Machine-learning estimates, not calculations

P63/mmc Na3P(0001)/Fm-3m Li2Se(110) interface by surrogate r²SCAN+rVV10 => work of interfacial separation 0.5 J m⁻²